Rough figures, taken from calculations and perturbed at random.

The approximate r2SCAN number for the transition level above valence band (+2/+1) of the W_In-Hᵢ associate in monoclinic InGaZnO₄ (IGZO) (#10, long-range-ordered alloy) (remark: at or just beyond a band edge in HSE06) is about 1.64 eV.
The value we adopt for the approximate r²SCAN+rVV10 work of separation of F-43m TiCoSb(110) on I-42d CuGaSe2(101) is about 1.19 J/m².
For C substituting for Ge or Si at the interface of Ge grown on Si₀.₂₅Ge₀.₇₅(001) (1.59×10¹⁴ cm⁻²) (remark: the alloy is an ordered stand-in), the segregation energy (from the interior of Si0.25Ge0.75) at the approximate HSE06 level of theory is 0.0 eV.
Checked the approximate HSE06 binding energy (positive if they attract) (between neutral defects) for the Al_Zr-La_Zr associate in monoclinic HfZrO₄ (HZO) (#7, long-range-ordered alloy) (remark: the host may rearrange around Al_Zr–La_Zr(0)) and got 1.57 eV.
Modelling substitutional As on Si site 1 of plane 4, with 4 Si nearest neighbors, in sample 14 of an amorphous Ti₀.₅₀Si₀.₅₀ contact to Si with approximate r²SCAN (VASP, unrelaxed, k points: 2), one finds that the segregation energy from the bulk is about -0.12 eV.
We report the approximate HSE06 partition energy (inside In0.5Ga0.5As less inside InP) for a substitutional Mn impurity (Ga or In site) at the In₀.₅Ga₀.₅As/InP(001) interface (1.43×10¹⁴ cm⁻²) as -0.21 eV.
If approximate r2SCAN is used for O_C in diamond (carbon), the resulting transition level above valence band (-1/-2) is about 4.4 eV.
For the C_Si-Ti_Si associate in β-silicon nitride (#176), the binding energy (positive if they attract) (C_Si(0) + Ti_Si(0) → C_Si–Ti_Si(0)) expected from approximate HSE06 is 0.19 eV.
Property: hole barrier from the lower sheet into the upper; system: a BN/Sb₂Te₂Se heterobilayer (remark: this method failed a lab check: barrier for holes); approximate r²SCAN+rVV10 with HSE06 band edges value: 1.74 eV.
The migration barrier (in all three dimensions) for Tiᵢ diffusion in cubic GaAs (gallium(III) arsenide) (#216, zinc-blende, q = +1, unpaired electrons: 3), according to approximate HSE06, is 1.81 eV.
